These calculated values have been blurred a little, so none is exact

* baddeleyite-type HfO2, Mg_{Hf}–Mg_{Hf} pair: approximate HSE06 hybrid DFT (remark: the host may rearrange around Mg_Hf–Mg_Hf(+1); a lower state of Mg_Hf–Mg_Hf(+1) may be missing; the host may rearrange around Mg_Hf(+2)) E_b (isolated defects minus complex) for Fermi level at the host's own trapped hole's level 0.15 eV